interface between Mg2Y and diamond(001); ML-r²SCAN; interface energy E_int: 2.85 J m⁻²
Y3Ge5 on 3C-SiC(001); ML-r²SCAN; interface energy E_int: 1.68 J m⁻²
interface between Yb3Ge5 and AlP(110); ML-r²SCAN; interface energy E_int: 0.37 J m⁻²
interface between TiAl and CdZnTe2(110); ML-r²SCAN; interface energy E_int: 0.74 J m⁻²
interface between Zr2Si and InGaP2(110); ML-r²SCAN; interface energy E_int: 0.01 J m⁻²
BeAu on AlGaN2(10-10); ML-r²SCAN; interface energy E_int: 0.43 J m⁻²
interface between MoNi4 and InGaP2(110); ML-r²SCAN; interface energy E_int: 0.19 J m⁻²
MoAl5 on Si(110), with segregated Sc; ML-r²SCAN; interface energy E_int: 0.65 J m⁻²
interface between CuZn and 4H-SiC(000-1); ML-r²SCAN; interface energy E_int: 1.93 J m⁻²
interface between PdSi and BeTe(001); ML-r²SCAN; interface energy E_int: 0.91 J m⁻²
interface between ScAs and InAlP2(001); ML-r²SCAN; interface energy E_int: 0.42 J m⁻²
interface between ZrN and AlP(110); ML-r²SCAN; interface energy E_int: 1.66 J m⁻²
interface between SrVO3 and SiGe(110); ML-r²SCAN; interface energy E_int: -1.55 J m⁻²
interface between IrSn2 and c-BN(001); ML-r²SCAN; interface energy E_int: 4.89 J m⁻²
interface between TaPt3 and Ga2AsP(110); ML-r²SCAN; interface energy E_int: 0.94 J m⁻²
interface between V3B2 and CdSe(0001); ML-r²SCAN; interface energy E_int: 1.19 J m⁻²
interface between In and AlAs(110); ML-r²SCAN; interface energy E_int: 0.49 J m⁻²
interface between FeGe and β-Ga2O3(010); ML-r²SCAN; interface energy E_int: 1.99 J m⁻²
interface between Lu5Si3 and Ge(111); ML-r²SCAN; interface energy E_int: -0.07 J m⁻²
V3Sb on ZnTe(001); ML-r²SCAN; interface energy E_int: 1.21 J m⁻²
Ta on GaAs(110); ML-r²SCAN; interface energy E_int: 0.38 J m⁻²
interface between VNi3 and H-terminated diamond(001); ML-r²SCAN; interface energy E_int: 2.64 J m⁻²
Y5Si3 on O-terminated diamond(001); ML-r²SCAN; interface energy E_int: -5.36 J m⁻²
Rh2Sn on BeTe(110); ML-r²SCAN; interface energy E_int: 0.76 J m⁻²